Estimated by a model fitted to DFT

Formula	Functional	Remark	Work of separation per unit area [J/m^2]
Fm-3m Au(111) on I41/amd Mo2N(001)	ML-r2SCAN+rVV10	-	2.7
Pm-3m PdCu3(100) on I4/mmm NbGa3(101)	ML-r2SCAN+rVV10	-	3.3
Mo5Ge3(110) [I4/mcm] on top of HgIn(01-12) [R-3m]	ML-r2SCAN+rVV10	-	2.2
YB12(100) [Fm-3m] on top of Ca2Ta2O7(100) [Fd-3m]	ML-r2SCAN+rVV10	this method failed a lab check: work of separation	1.5
P6/mmm ThNi2(10-11) on I-42m V3S(101)	ML-r2SCAN+rVV10	-	3.2
Fd-3m LaRh2(111) on P63/mmc MoS2(0001)	ML-r2SCAN+rVV10	this method failed a lab check: work of separation	1.5
RhSi(100) [P213] on top of MgB2(10-10) [P6/mmm]	ML-r2SCAN+rVV10	-	2.7
Hf5Si3(10-11) [P63/mcm] on top of PdHg(110) [P4/mmm]	ML-r2SCAN+rVV10	-	3.1